Approximate values from a learned model for possibly hypothetical materials (not calculations)

compound  symmetry  functional  result
O12S3V2  P2_1/c  ML-r²SCAN+U  hole effective mass 12.6 m₀
Ba7BrClF12  P-6  ML-DFT (r2SCAN)  hole effective mass 7.2 m₀
Ag2NiCr2S6  C2/m  ML-DFT (r2SCAN)  hole effective mass 1.67 m₀
SrCaCu2As2  P-3m1  ML-HSE06 with spin-orbit coupling where it matters, averaged at 300 K, over all directions  average hole effective mass (HSE06) 0.168 m₀